C13H13BrO3Pb (P-1)
functional: ML-r2SCAN+rVV10
predicted band gap: 3.39 eV